Q: What does ML-r2SCAN with HSE06 band edges give for antisite Sr on the Ca sublattice in SrCaO2 (I41/amd) (remark: further charges may be stable)?
A: The (+1/0) thermodynamic transition level above the valence band edge is 0.39 eV.

Task: estimate the ML-r2SCAN result for non-crystalline La7Ca3 (remark: a learned potential made the glass; the modulus is about 15% above a fully relaxed glass's).
Answer: Young's modulus (Y) 23.1 GPa

Task: estimate the ML-r2SCAN+rVV10 result for Rb2PtSnTe4 (I4/mcm).
Answer: formation energy per atom -0.71 eV/atom

Task: estimate the ML-HSE06 + spin-orbit coupling result for the InxGa1−xAs (x = 0.5625)/Al0.9375Ga0.0625As0.5Sb0.5 heterojunction, pseudomorphic on Zn0.625Cd0.375Se(001) (remark: this method failed a lab check).
Answer: conduction band lineup (second layer measured from the first layer) 0.83 eV

Q: What does ML-r2SCAN with HSE06 band edges give for an indium triphosphide contact to zinc oxide (10-10) (remark: this method failed a lab check)?
A: The electron barrier height is -0.04 eV.

Task: estimate the ML-r2SCAN result for YGa2BO6 (C2/c).
Answer: average electron effective mass 0.46 mₑ

Q: What does ML-r2SCAN+rVV10 give for cubic zinc selenide (100) with a bcc lithium(100) overlayer (remark: this method failed a lab check)?
A: The W_sep is 1.79 J m⁻².

Q: What does ML-r2SCAN+rVV10 give for Ti8H10FeO4 (P-1) (remark: without LO-TO splitting)?
A: The top zone-centre optical mode is 1489 cm-1.

Task: estimate the ML-r2SCAN result for HfZr4C4 (P2/c).
Answer: K0 189 GPa

Q: What does ML-r2SCAN give for La7Ti5BWS12O11 (P-1) (remark: without LO-TO splitting)?
A: The top zone-centre optical mode is 1100 cm-1.

Task: estimate the ML-HSE06 result for sodium zinc antimonide (F-43m).
Answer: optical dielectric constant 11.9

Task: estimate the ML-r2SCAN result for a neutral Mg vacancy in LaMgGe2 (P63/mmc) (Mg-rich regime).
Answer: formation energy E_f 0.97 eV